Predictions of a model fitted to DFT for possibly hypothetical materials (not calculations):

Si0.49In0.22Ga0.16Zr0.13O1.81 glass by ML-r2SCAN+rVV10 (remark: a learned potential made the glass) => modulus of elasticity 83 GPa
TiNi2Ga/diamond (111) contact by ML-r2SCAN meta-GGA => interface energy 3.12 J/m^2